Estimated by a model fitted to DFT

Cu(111)/CaWO4(001) interface by surrogate r2SCAN+rVV10 (remark: this method failed a lab check: a work of adhesion's change between two substrates) -> ideal work of separation 0.5 J/m2
R-3m LiPb(10-11)/P-31m CdAs2O6(10-10) stack by surrogate r2SCAN+rVV10 (remark: this method failed a lab check: work of separation) -> ideal work of separation 2.2 J/m2